Every entry in this file is a machine-learned estimate of what the listed functional would return, not a calculated or measured result. Some random noise has been added.

Within the ML-predicted HSE06 approximation, the binding energy (positive if they attract) (between neutral defects) for Cu on Si's site next to interstitial vanadium in diamond cubic Si (Fd-3m) takes the value about 2.61 eV.
We consider B at a site normally held by Ge at the interface of Ge(100) with an overlayer of NiSi$_{2}$ (remark: an idealized interface), for which the ML-predicted r2SCAN dopant segregation energy (positive if the dopant prefers the semiconductor interior to every interface site) is -0.9 eV.
Q: What is the ML-predicted r2SCAN separation energy per unit area (after relaxation, impurity kept on the side that minimizes the energy) for a film of W(110) on PtCoO$_{2}$(11$\bar{2}$0) with S at 13.9 atoms per nm² at the interface (remark: not checked against measurements)? A: 1.1 J/m^2.
Going by ML-predicted HSE06, the E$_{bind}$ for neutral pair from neutral constituents (energy cost of separating the pair) for the (Mg$_{Zn}$ + Sc$_{i}$) complex in cubic ZnS should be 0.92 eV.
For substitutional Bi at an interface site in the Nb$_{3}$Au/SiGe(100) stack (remark: an idealized interface), ML-predicted r2SCAN gives the dopant segregation energy as -1.4 eV.
Evaluating the binding energy (positive if they attract) (between neutral defects) for a Ta interstitial defect complexed with a N dopant on an O site (Ta_{i}–N_{O}) in θ-Al2O3 with ML-predicted HSE06 gives about 5.48 eV.
If ML-predicted r2SCAN is used for As on a host lattice site at the interface of TiSi$_{2}$ on SiGe(110) (remark: an idealized interface), the resulting dopant segregation energy (best interface site relative to the semiconductor interior, negative if the interface is preferred) is -1.41 eV.
In this work, the solute segregation energy (energy with the dopant at its preferred interface site less that with it in the semiconductor) for an interface between Sc and Ge(110) containing Si occupying one Ge site (remark: an idealized interface) at the ML-predicted r2SCAN level is 0.1 eV.
For diamond cubic Si containing an extra Zr atom between lattice sites attached to a single In2V defect, the sequential binding energy (energy with which the preformed neutral cluster holds one further neutral interstitial) at the ML-predicted HSE06 level of theory is 1.8 eV.
Next is the Ru interstitial at the boundary between Ge(110) and a film of NbSi$_{2}$ (CrSi2 type) (remark: an idealized interface), where ML-predicted r2SCAN puts the segregation energy (negative when the best interface site is more stable than a site inside the semiconductor) at -3.67 eV.
In the case of the Pt–Zn complex (Pt_Si–Zn_Ge) in zincblende Si0.5Ge0.5 (ordered alloy structure), the complex binding energy for neutral pair from neutral constituents (positive if bound) from ML-predicted HSE06 is 0.55 eV.
This section concerns a Sc–N defect pair (Sc_Si–N_i) in sinoite (Si2N2O), whose association energy (energy cost of separating the pair) for neutral defects in ML-predicted HSE06 is 1.0 eV.
For the Ta(110)/HfC(001) interface after the addition of O at a coverage of 0.86 ML (remark: not checked against measurements), the ML-predicted r2SCAN work of separation after relaxation is 0.85 J/m^2.
